Properties predicted by machine learning for known or invented materials.

Within ML-r2SCAN, Sr$_3$Pt$_3$In (Cmcm, No. 63) is found to have a cohesive energy (E$_{coh}$) of 4.40 eV/atom.